Predictions of a model fitted to DFT for known or invented materials.

ML-r²SCAN+rVV10 gives a (10$\bar{1}$4)-oriented K$_2$Pt(CO)$_4$ surface (R$\bar{3}$m, rhombohedral) a surface energy γ of 0.25 J m⁻².
ML-r²SCAN+rVV10 gives a (1 0 0)-oriented Rb$_2$Si$_2$S surface (Cmc2$_1$, orthorhombic) a surface energy γ of 0.30 J m⁻².
ML-r²SCAN+rVV10 predicts that the (10-1) surface of C24H24N10O8Zn (P-1) has a surface energy γ of 0.19 J m⁻².
ML-r2SCAN gives a (1 1 $\bar{2}$)-oriented Mg$_{15}$SnGe$_{16}$As$_8$P$_{24}$ surface (P1, triclinic) a surface energy γ of 0.75 J m⁻².